Formula & Symmetry & Method & Shear modulus [GPa] \\
\hline
Nd$_{2}$NiSn & Cmcm, #63 & ML-GGA-PBEsol & 25 \\
Tb$_{3}$Y$_{9}$Al$_{4}$Ni$_{2}$ & P4mm, #99 & ML-r²SCAN & 33 \\